These calculated values have been blurred a little, so none is exact

Formula; System; Functional; Pair binding energy (Ta_Hf(0) + H_i(-1) → Ta_Hf–H_i(-1)) [eV]
monoclinic HfO2; Ta_Hf-H_i pair; approximate HSE06; 0.29